ML estimates (not calculations)

We ran ML-r²SCAN on LaNi2B6 (Immm) and found that its ωp is 3.14 eV. We ran ML-r²SCAN on SiTiC2 (R-3m) and found that its ωp is 3.51 eV. When intermetallic ErZr2Ti2 (P4/mbm) is calculated with ML-r²SCAN, the ωp is 2.67 eV. When intermetallic Ca2Mg3In (R-3m) is calculated with ML-r²SCAN, the ωp is 4.90 eV. We ran ML-r²SCAN on intermetallic Fe5Ni6Ir (Immm) and found that its ωp is 5.17 eV. We ran ML-r²SCAN on intermetallic MgNiSn3 (Cmmm) and found that its ωp is 4.68 eV. We ran ML-PBEsol, from the Fermi surface on Hf3O4Cl (C2/m) and found that its mean plasma energy ħω_p is 2.17 eV. When SrCa2AlAs2Rh8 (Pm) is calculated with ML-r²SCAN, the ωp is 2.94 eV. We ran ML-r²SCAN on TiNb3In (C2/m) and found that its ωp is 2.80 eV. When Ba4CaLa3Al8Ge8 (P-3m1) is calculated with ML-r²SCAN, the ωp is 2.70 eV. When Cu4As (I-42m) is calculated with ML-r²SCAN, the ωp is 4.68 eV. We ran ML-r²SCAN on intermetallic Ba6Al13Fe3Rh2 (C2/m) and found that its ωp is 1.66 eV.